Output of a DFT surrogate for known or invented materials

1. triclinic C₁₃H₁₁CdNO₇ [P1̄]: ML-r²SCAN+rVV10 predicted minimum direct energy gap 2.96 eV